A fitted model's guesses for materials that may not exist (not first-principles results).

[ML-r2SCAN+rVV10 with HSE06 band edges] orthorhombic Mg2SrAs4 [Fdd2, #43], substitutional Cr impurity at the As site (Cr_As) (remark: further charges may be stable): charge-state transition level (+/0) referenced to the VBM = 0.45 eV
[ML-r2SCAN+rVV10 with HSE06 band edges] tetragonal MgHgTe2 [I-42d, #122], substitutional Sb impurity at the Te site (Sb_Te), at the allowed chemical potentials that minimize its formation energy (remark: further charges may be stable): formation energy with the Fermi level at midgap = 1.05 eV
[ML-RPBE] Hf2GaFe3Pt3 [I4mm], (110) surface: E_ads of CH3 (RPBE) = 0.47 eV
[ML-r2SCAN+rVV10] trigonal Mg3BeGe4Te3S5 [P-3m1, #164]: direction-averaged coefficient of linear thermal expansion (CLTE) at 300 K = 16.4 ppm/K
[ML-r2SCAN+rVV10] non-crystalline Se-As-S (39 at.% As and 15 at.% S, balance Se) (remark: a learned potential made the glass): formation energy = -0.03 eV per atom
[ML-r2SCAN+rVV10] Ir (111)–ML PdSe2 interface: unrelaxed work of separation W_sep = 2.70 J m-2
[ML-hybrid DFT (HSE06)] cubic Fr6BeI8 [Fm-3m, #225]: estimated E_gap = 4.06 eV
[ML-r2SCAN+rVV10] non-crystalline Sc-Al-O (cation ratio Sc:Al = 52:48) (remark: a learned potential made the glass): mass density = 3.51 g/cm3
[ML-DFT (r2SCAN)] NiSi on H-terminated diamond(001): interfacial energy γ = 2.01 J m-2
[ML-r2SCAN+rVV10] Rh (111)–ML BiOBr interface: unrelaxed work of separation W_sep = 0.60 J m-2
[ML-RPBE] La3Cd [Pm-3m], (211) surface: E_ad of N using RPBE = -2.36 eV
[ML-hybrid DFT (HSE06)] ScRhO3 [Ibca], O vacancy (remark: further charges may be stable): charge-state transition level (+/0) referenced to the VBM = 0.75 eV
[ML-HSE06 with spin–orbit coupling] junction between In0.125Al0.25Ga0.625Sb and AlxGa1−xSb (x = 0.625) on a (001) GaSb substrate (remark: this method failed a lab check): valence band offset ΔE_v (positive if lower in Al0.625Ga0.375Sb) = 0.21 eV
[ML-r2SCAN+rVV10] non-crystalline As-Ge-Se-Te (26 at.% Ge, 17 at.% Se and 16 at.% Te, balance As) (remark: a learned potential made the glass): tensile modulus = 27.5 GPa
[ML-HSE06 with spin–orbit coupling] junction between In0.625Al0.375As0.3125P0.6875 and InxAl1−xP (x = 0.625) on a (001) InAs substrate (remark: this method failed a lab check): conduction band offset ΔE_c (positive if lower in In0.625Al0.375As0.3125P0.6875) = 0.14 eV
[ML-DFT (r2SCAN)] trigonal SrSb2O6 [P-31m, #162], neutral O vacancy (V_O), oxygen chemical potential at its upper limit: defect formation energy = 4.08 eV